Surrogate-model predictions

[ML-estimated r²SCAN+rVV10] P42/mmc PtS(110)/Pnnm RuSb2(010) interface: separation work = 1.3 J m⁻²
[ML-estimated r²SCAN+rVV10] P21/c ZrO2(111) on Fd-3m Ge(100): separation work = 0.8 J m⁻²
[ML-estimated r²SCAN+rVV10] Pbam Ti9Se2(010) on Fm-3m Ca(111): separation work = 1.6 J m⁻²
[ML-estimated r²SCAN+rVV10] Pm-3m AuZn(100)/Pm-3n Nb3Au(100) interface: separation work = 3.6 J m⁻²